# Output of a DFT surrogate for materials that may not exist (not simulated directly)

When the BaHfxTi1−xO3 (x = 0.25)–SrHfO3 heterointerface, (001) orientation, at the in-plane lattice constant of K0.5Na0.5TaO3 is calculated with an ML model of a dielectric-dependent hybrid + SOC (remark: this method failed a lab check), the electron barrier from BaHf0.25Ti0.75O3 into SrHfO3 is 2.4 eV.
When Co2Se2S [P-3m1, #164] is calculated with ML-r²SCAN, the incompressibility is 60 GPa.